Formula & Functional & Specific interfacial energy [J m-2] \\
\hline
Zr5Ge3/Si(001) contact & ML-r2SCAN & 0.55 \\